A fitted model's guesses for known or invented materials (not simulated directly).

According to ML-r2SCAN+rVV10, Hg2AuAlTe4 (I-42m) has an incompressibility of 48.0 GPa.